Estimates from a network trained on simulations for materials that may not exist.

Formula	Method	Remark	Electron barrier from the first layer into the second [eV]
ZnCdSe (Zn content 6.25%)/In0.0625Al0.9375P0.125Sb0.875 heterojunction, strained to Zn0.25Cd0.75Se (001)	ML-HSE06 + SOC	this method failed a lab check	1.09
HgSe/HgMgS (Hg content 31.25%) heterojunction, strained to Ge (110)	ML-HSE06 + SOC	this method failed a lab check	1.08
MgZnO (Mg content 31.25%)/AlGaN (Al content 50%) heterojunction, strained to GaN (10−10)	ML-HSE06 + SOC	this method failed a lab check	0.48
Hg0.0625Cd0.9375S/In0.375Al0.625As on InP(001)	ML-HSE06 + SOC	this method failed a lab check	0.77
InGaAs (In content 31.25%)/InP heterojunction, strained to In0.625Al0.375As (001)	ML-HSE06 + SOC	this method failed a lab check	0.32
GaAs/In0.5Ga0.5As0.25P0.75 on InP(110)	ML-HSE06 + SOC	this method failed a lab check	0.19
AlGaAs (Al content 56.25%)/ZnCdSe (Zn content 31.25%) heterojunction, strained to In0.125Al0.875Sb (001)	ML-HSE06 + SOC	this method failed a lab check	-0.33
In0.0625Al0.125Ga0.8125N/In0.1875Al0.375Ga0.4375N heterojunction, strained to Al0.1875Ga0.8125N (10−10)	ML-HSE06 + SOC	this method failed a lab check	-0.08
InAs/In0.75Al0.25As0.875Sb0.125 heterojunction, strained to InP (001)	ML-HSE06 + SOC	this method failed a lab check	0.35
InGaAs (In content 93.75%)/AlSb heterojunction, strained to InP (001)	ML-HSE06 + SOC	this method failed a lab check	1.04
GaP/Al0.0625Ga0.9375As0.25P0.75 on GaAs(001)	ML-HSE06 + SOC	this method failed a lab check	0.11
In0.8125Ga0.1875As/Zn0.625Cd0.3125Mg0.0625Se on In0.5Al0.5As(001)	ML-HSE06 + SOC	this method failed a lab check	0.53
GaAs/Al0.1875Ga0.8125As0.5625Sb0.4375 heterojunction, strained to InP (001)	ML-HSE06 + SOC	this method failed a lab check	0.36
AlGaAs (Al content 43.75%)/Ge heterojunction, strained to GaAs (001)	ML-HSE06 + SOC	this method failed a lab check	-0.30
GaAsSb (Sb content 43.75%)/AlGaP (Al content 62.5%) heterojunction, strained to GaAs (001)	ML-HSE06 + SOC	this method failed a lab check	-0.31
InAs/CdSTe (Te content 62.5%) heterojunction, strained to InP (001)	ML-HSE06 + SOC	this method failed a lab check	0.55
ZnCdSe (Zn content 6.25%)/AlAsSb (Sb content 62.5%) heterojunction, strained to InAs (001)	ML-HSE06 + SOC	this method failed a lab check	1.02
AlGaAs (Al content 50%)/Al0.9375Ga0.0625As0.5P0.5 heterojunction, strained to GaAs (001)	ML-HSE06 + SOC	this method failed a lab check	-0.47
GaN/InGaN (In content 18.75%) heterojunction, strained to In0.3125Ga0.6875N (0001)	ML-HSE06 + SOC	this method failed a lab check	-0.37
Si0.1875Ge0.8125/Al0.5625Ga0.4375As on GaAs(001)	ML-HSE06 + SOC	this method failed a lab check	0.22
Ge/Al0.625Ga0.375As0.875P0.125 heterojunction, strained to InP (110)	ML-HSE06 + SOC	this method failed a lab check	0.61
InGaAs (In content 18.75%)/Al0.5625Ga0.4375As0.3125P0.6875 heterojunction, strained to InP (001)	ML-HSE06 + SOC	this method failed a lab check	0.38
Hg0.3125Cd0.6875Se/MgTe on GaSb(001)	ML-HSE06 + SOC	this method failed a lab check	1.72
CdS0.25Se0.75/Hg0.1875Zn0.5Mg0.3125S0.1875Te0.8125 on Cd0.5Mg0.5Se(110)	ML-HSE06 + SOC	this method failed a lab check	0.80